Estimates, from a fitted model

CaCuO₅Yb₂ | ML-estimated band gap | 2.73 eV
B₈BaIn₂O₁₆ | ML-estimated band gap | 5.32 eV
Br₃Ca₆N₇Sn₃ | ML-estimated band gap | 3.29 eV
Bi₀.₉Ir₀.₁PO₄ | ML-estimated band gap | 1.35 eV
Al₃B₄EuO₁₂ | ML-estimated band gap | 3.37 eV
RbHfS3P (P21/c) | ML-estimated band gap | 1.60 eV
K2Ag2SnS4 | ML-estimated band gap | 2.60 eV
InS₃Sm | ML-estimated band gap | 2.04 eV